# Learned estimates of DFT results for real and hypothetical materials (not calculations)

compound & space group & method & maximum piezoelectric strain constant in shear [pC/N] \\
\hline
MgGeTe$_{2}$ & R3m, no. 160 & ML-r2SCAN+rVV10 and r2SCAN & 47 \\